Properties predicted by machine learning for known or invented materials.

La<sub>5</sub>Co<sub>3</sub>Ti<sub>3</sub>O<sub>18</sub> (C2/m); ML-HSE06; estimated band gap 2.9 eV